Surrogate-model predictions

When Fe(110) on CaCO3(10−14) (calcite structure) is calculated with estimated r2SCAN+rVV10 (remark: this method failed a lab check: a work of adhesion's change between two substrates), the interface separation energy is 0.94 J/m^2. When Ti9Se2(010)/V3Si(100) is calculated with estimated r2SCAN+rVV10, the work of separation per unit area is 3.18 J/m^2. We ran estimated r2SCAN+rVV10 on Na(100)/LaH2(111) and found that its work of separation per unit area is 0.51 J/m^2. We ran estimated r2SCAN+rVV10 on FeS2(100)/BiGaO3(001) and found that its work of separation per unit area is 1.13 J/m^2. We ran estimated r2SCAN+rVV10 on K2MgH4(001)/Mg2NF(001) and found that its work of separation per unit area is 0.82 J/m^2. When Ca(001) on GeO2(101) (rutile structure) is calculated with estimated r2SCAN+rVV10 (remark: this method failed a lab check: a work of adhesion's change between two substrates), the interface separation energy is 3.62 J/m^2. We ran estimated r2SCAN+rVV10 on NiTe2(0001)/Bi2Ti4O11(201) (remark: this method failed a lab check: work of separation) and found that its work of separation per unit area is 0.3 J/m^2. When Cr3C2(001)/Ca2Ga2O5(010) is calculated with estimated r2SCAN+rVV10 (remark: this method failed a lab check: work of separation), the work of separation per unit area is 2.78 J/m^2. When Ti5Te4(110)/CaGeN2(110) is calculated with estimated r2SCAN+rVV10 (remark: this method failed a lab check: work of separation), the work of separation per unit area is 0.91 J/m^2. We ran estimated r2SCAN+rVV10 on LaCuO3(01-12)/CrB4(101) and found that its work of separation per unit area is 5 J/m^2. When W2B(101) (CuAl2 type) with a Pb(111) overlayer is calculated with estimated r2SCAN+rVV10 (remark: this method has passed no lab check, and failed one on pairs that react), the interface separation energy is 2.32 J/m^2. When Bi2O2Se(103)/KZnF3(110) is calculated with estimated r2SCAN+rVV10, the work of separation per unit area is 0.65 J/m^2. When MoP(0001)/BaCO3(001) is calculated with estimated r2SCAN+rVV10 (remark: this method failed a lab check: work of separation), the work of separation per unit area is 0.39 J/m^2. When 1T'-MoTe2(001)/Ga(111) is calculated with estimated r2SCAN+rVV10, the work of separation per unit area is 0.63 J/m^2. We ran estimated r2SCAN+rVV10 on Fm-3m Yb(100) on Im-3m Fe(110) and found that its work of separation per unit area is 2.54 J/m^2. We ran estimated r2SCAN+rVV10 on AlB2-type YSi2(10-10)/SrN6(011) (remark: this method failed a lab check: work of separation) and found that its work of separation per unit area is 0.41 J/m^2. We ran estimated r2SCAN+rVV10 on ScN(100)/InSb(100) and found that its work of separation per unit area is 0.79 J/m^2. We ran estimated r2SCAN+rVV10 on KH(100)/RbHoS2(11-20) and found that its work of separation per unit area is 0.38 J/m^2. We ran estimated r2SCAN+rVV10 on Cu(100)/Ta2C(01-11) and found that its work of separation per unit area is 3.46 J/m^2. We ran estimated r2SCAN+rVV10 on LaNi2(100)/V3Sb(110) and found that its work of separation per unit area is 3.9 J/m^2. When LaInO3(010) (orthorhombic perovskite type) with an Au(001) overlayer is calculated with estimated r2SCAN+rVV10 (remark: this method failed a lab check: a work of adhesion's change between two substrates), the interface separation energy is 1.64 J/m^2. We ran estimated r2SCAN+rVV10 on I-42d SiO2(110) on Cmmm CdUO4(010) and found that its work of separation per unit area is 1.93 J/m^2. When Ir3Si4(100)/SrH2(100) is calculated with estimated r2SCAN+rVV10 (remark: this method failed a lab check: work of separation), the work of separation per unit area is 1.76 J/m^2. When Ni3Se2(10-11)/LuS(100) is calculated with estimated r2SCAN+rVV10, the work of separation per unit area is 1.59 J/m^2.